Estimated by a model fitted to DFT

- m-HfO₂, beryllium on the hafnium site adjacent to a nitrogen interstitial (Be_Hf–Nᵢ): ML-estimated hybrid DFT (HSE06) (remark: shallow levels aren't counted) transition level above valence band (-3/-5) 4.28 eV
- Ge, arsenic on a lattice site adjacent to tellurium on a lattice site (As_Ge–Te_Ge): surrogate hybrid DFT (HSE06) (remark: shallow levels aren't counted) transition level above valence band (+2/+1) 0.21 eV
- cubic Y₂O₃, chlorine interstitial adjacent to a cobalt interstitial (Clᵢ–Coᵢ): ML-hybrid DFT (HSE06) (remark: shallow levels aren't counted) transition level above valence band (+1/0) 2.67 eV
- α-quartz SiO₂, oxygen antisite on the silicon site adjacent to a lithium interstitial (O_Si–Liᵢ): estimated hybrid DFT (HSE06) (remark: shallow levels aren't counted) transition level above valence band (+1/0) 3.09 eV
- hexagonal BN, tungsten on the boron site adjacent to a chromium interstitial (W_B–Crᵢ): ML-estimated hybrid DFT (HSE06) (remark: shallow levels aren't counted) transition level above valence band (+1/0) 3.46 eV
- GaAs, germanium on the gallium site adjacent to a gallium vacancy (Ge_Ga–V_Ga): ML-predicted hybrid DFT (HSE06) (remark: shallow levels aren't counted) transition level above valence band (-1/-2) 0.45 eV
- AlN, arsenic on the nitrogen site adjacent to scandium on the aluminum site (As_N–Sc_Al): ML-predicted hybrid DFT (HSE06) (remark: shallow levels aren't counted) transition level above valence band (+3/+2) 0.55 eV
- hafnon (HfSiO₄), iron on the silicon site adjacent to a hydrogen interstitial (Fe_Si–Hᵢ): ML-predicted hybrid DFT (HSE06) (remark: shallow levels aren't counted) transition level above valence band (+1/0) 1.26 eV
- InP, arsenic on the indium site adjacent to a cobalt interstitial (As_In–Coᵢ): ML-predicted hybrid DFT (HSE06) (remark: shallow levels aren't counted) transition level above valence band (+2/+1) 0.34 eV
- ZnGaInO₄ (#10), oxygen antisite on the indium site adjacent to selenium on the oxygen site (O_In–Se_O), ordered alloy: ML-estimated hybrid DFT (HSE06) (remark: shallow levels aren't counted) transition level above valence band (0/-1) 2.24 eV
- GaN, arsenic on the nitrogen site adjacent to phosphorus on the gallium site (As_N–P_Ga): ML-predicted hybrid DFT (HSE06) (remark: shallow levels aren't counted) transition level above valence band (+2/0) 2.7 eV
- 4H-SiC (P6_3mc, no. 186), Ga atom occupying a Si lattice site paired with a Mn atom occupying a C lattice site: ML-predicted hybrid DFT (HSE06) (remark: shallow levels aren't counted) transition level above valence band (-1/-2) 2.93 eV
- ZnO, carbon on the oxygen site adjacent to gallium on the zinc site (C_O–Ga_Zn): ML-hybrid DFT (HSE06) (remark: shallow levels aren't counted) transition level above valence band (+1/0) 1.21 eV
- rutile SnO₂, sulfur on the oxygen site adjacent to a manganese interstitial (S_O–Mnᵢ): ML-predicted hybrid DFT (HSE06) (remark: shallow levels aren't counted) transition level above valence band (+6/+5) 0.18 eV
- monoclinic Ga₂O₃, molybdenum on the gallium site adjacent to titanium on the gallium site (Mo_Ga–Ti_Ga): estimated hybrid DFT (HSE06) (remark: shallow levels aren't counted) transition level above valence band (+1/0) 3.53 eV
- alpha-quartz GeO₂ (#152), silicon on the germanium site adjacent to a beryllium interstitial (Si_Ge–Beᵢ): ML-predicted hybrid DFT (HSE06) (remark: shallow levels aren't counted) transition level above valence band (+2/0) 4.41 eV